Within ML-r2SCAN+rVV10 with HSE06 band edges, P4/mcc NbTe4(111) on R-3m KSmS2(10-11) (remark: this method failed a lab check; 4f levels left out) is found to have an n-type SBH of 1.26 eV. Ag7Mg7Fe3AlO3F27 (P3) was studied in ML-r²SCAN, where its bulk modulus B equals 92 GPa. Within ML-r2SCAN+rVV10, AlBa3P3 (No. 62) is found to have an enthalpy of formation of -1.22 eV atom⁻¹. F on O's site in BaO (Fm-3m) was studied in ML-HSE (remark: further charges may be stable), where its (+/0) charge transition level above the VBM equals 3.37 eV. Zn0.7Zr0.3O1.3/1L-MoTe2 was studied in ML-r2SCAN with hybrid band edges (remark: a learned potential made the glass; this method failed a lab check), where its conduction band lineup (Zn0.7Zr0.3O1.3 measured from MoTe2) equals 0.92 eV. lithium in platinum at 600 K was studied in ML-r²SCAN, where its free energy change per solute atom on segregation from the bulk to grain boundaries equals 0.02 eV. Within ML-r2SCAN+rVV10, monoclinic V2Se9(110)/orthorhombic SrN6(001) (remark: this method failed a lab check) is found to have an interfacial work of separation of 0.30 J m⁻². Within ML-r²SCAN, In6TaO (No. 123) is found to have a shear modulus of 16.2 GPa.